Surrogate-model predictions for known or invented materials (not first-principles results)

junction between β-In0.25Ga1.75O3 and β-Al0.75In0.5Ga0.75O3 grown on β-Al0.75In0.25GaO3(010) by an ML model of a dielectric-dependent hybrid+SOC (remark: this method failed a lab check) → barrier height for electrons going from the first layer to the second layer 0.20 eV
PbSnO3/BaSn0.5Ti0.5O3 on NdScO3(001) by an ML model of a dielectric-dependent hybrid+SOC (remark: this method failed a lab check) → barrier height for electrons going from the first layer to the second layer 1.04 eV
K0.5Na0.5TaO3/K0.5Na0.5Ta0.5Nb0.5O3 on SrZr0.25Sn0.75O3(001) by an ML model of a dielectric-dependent hybrid+SOC (remark: this method failed a lab check) → barrier height for electrons going from the first layer to the second layer -0.39 eV
KNb0.25Sb0.75O3/KNbO3 on PbSn0.5Ti0.5O3(001) by an ML model of a dielectric-dependent hybrid+SOC (remark: this method failed a lab check) → barrier height for electrons going from the first layer to the second layer 0.27 eV